# A fitted model's guesses

crystal & symmetry & case & method & lattice component of thermal diffusivity [mm²/s] \\
\hline
Li3Nd2HoS6 & P-6c2, No. 188 & 300 K & ML-r2SCAN meta-GGA & 1.08 \\
Sr4Tl4O11 & Pm & at 300 K & ML-r2SCAN meta-GGA & 0.77 \\
NaPrP2S6 & P21/c & at 300 K & ML-r2SCAN+rVV10 & 0.60 \\
LaGe3N5 & I-4, No. 82 & 300 K & ML-r2SCAN meta-GGA & 3.81 \\
CuHg2BS4 & Pmn21, No. 31 & 300 K & ML-r2SCAN meta-GGA & 0.46 \\
SrCa8As6 & R-3, No. 148 & 300 K & ML-r2SCAN+rVV10 & 1.51 \\
Pb4Te4S3 & Pbam, No. 55 & 300 K & ML-r2SCAN meta-GGA & 0.354 \\
LaAgSnGeS6 & I41/a, No. 88 & 300 K & ML-r2SCAN meta-GGA & 0.54 \\
LaSc3(GaO3)4 & C2/c, No. 15 & 300 K & ML-r2SCAN meta-GGA & 2.05 \\
Sm4Tm2Ni3O12 & P21, No. 4 & 300 K & ML-r2SCAN+U & 1.13 \\
Lu2Ge2O7 & P21/c, No. 14 & 300 K & ML-r2SCAN meta-GGA & 2.00 \\
Zn2SiO4 & Pnma & at 300 K & ML-r2SCAN meta-GGA & 5.1 \\
Ca3Mg4BeS8 & P-1, No. 2 & 300 K & ML-r2SCAN meta-GGA & 1.66 \\
BaSn2O3 & I4/m & at 300 K & ML-r2SCAN meta-GGA & 0.88 \\
Ca4YO(BO3)3 & Cm, No. 8 & 300 K & ML-r2SCAN meta-GGA & 0.71 \\
Cd2SnSeS4 & C2 & at 300 K & ML-r2SCAN+rVV10 & 1.09 \\
RbMgCl3 & P63/mmc, No. 194 & 300 K & ML-r2SCAN+U+rVV10 & 0.94 \\
Ti3Ni4Sb4 & I-42m, No. 121 & 300 K & ML-r2SCAN meta-GGA & 5.3 \\
ordered BeZnTe0.5Se0.5S & P-1, No. 2 & 300 K & ML-r2SCAN+rVV10 & 8.3 \\
SrBe(PO4)F & Cc, No. 9 & 300 K & ML-r2SCAN meta-GGA & 1.03 \\
RaPt2S4 & P21/m & at 300 K & ML-r2SCAN meta-GGA & 1.91 \\
Sr2Sn3S8 & C2/m & at 300 K & ML-r2SCAN+rVV10 & 2.08 \\
Eu2GeB6O14 & Pnma & at 300 K & ML-r2SCAN meta-GGA & 1.69 \\
BaYBiTe4 & C2 & at 300 K & ML-r2SCAN+rVV10 & 0.94 \\